# Approximate values from a learned model for known or invented materials

According to ML-r²SCAN, KLiMnTe2 (Cm) has an electron effective mass of 2.75 m_e. According to ML-r²SCAN, the (110) surface plane of tetragonal MoAl4 (I4/m, no. 87) has a work function Φ of 4.07 eV. According to ML-r²SCAN, tetragonal LaPd4Si2 (P42/mnm, no. 136) has an estimated energy band gap of 0.00 eV. At the ML-r2SCAN+rVV10 level, triclinic RbLaIn3AgSO6 (P-1, no. 2) shows a bulk modulus B of 72 GPa. At the ML-r2SCAN+U level, tetragonal MgMn(SbO4)2 (I-4m2, no. 119) shows a modulus of rigidity (G) of 81 GPa. According to ML-r2SCAN+rVV10, CoSe2 in bilayer form (remark: this method failed a lab check) has a work of separation W_sep of 0.692 J/m². At the ML-r²SCAN level, orthorhombic SrMgAl2Zn2 (Pnma, no. 62) shows an estimated energy band gap of 0.00 eV. According to ML-r2SCAN and r2SCAN+rVV10, Tl2PdN2Br4 (I4/mmm) has an electronic part of the relative permittivity (εel) of 6.39.